Approximate values from a learned model for known or invented materials (not first-principles results)

Calculations on the Mn-Cu-Zn compound MnCu3Zn12 in No. 123 with ML-DFT-r2SCAN yield a bulk modulus of 109 GPa.
Calculations on Cd(0001) on BaO-ended BaZrO3(001) (cubic perovskite structure) with ML-r2SCAN+rVV10 with HSE06 band edges yield an electron Schottky barrier of 1.8 eV.
With ML-r2SCAN+rVV10, we obtain for R-3m CuCrO2(1-102) on a Pnma TiSi(001) substrate, coincidence cell 2 (remark: this method failed a lab check) a work per unit area to separate the interface into two free surfaces of 1.9 J m⁻².
With ML-r2SCAN+rVV10 with HSE06 band edges, we obtain for a Pnma Ni2Si(101)/P63/m NdBr3(10-10) stack (remark: this method failed a lab check; 4f levels left out) an electron Schottky barrier of 1.3 eV.
Calculations on Cs2NaP3(CN)6 in No. 194 with ML-DFT-r2SCAN (remark: without LO-TO splitting) yield a maximum zone-center phonon frequency (no LO-TO splitting) of 2415 cm-1.
With ML-DFT-r2SCAN, we obtain for the (10-12) surface of nickel iron germanide (NiFeGe) in No. 164 a specific surface energy of 1.4 J m⁻².
Calculations on the Rh(110)–GaSe monolayer interface with ML-r2SCAN+rVV10 with HSE06 band edges (remark: this method failed a lab check) yield an electron Schottky barrier of 1.0 eV.
Calculations on Ta on AlSb(001) with ML-DFT-r2SCAN yield a specific interfacial energy of 0.9 J m⁻².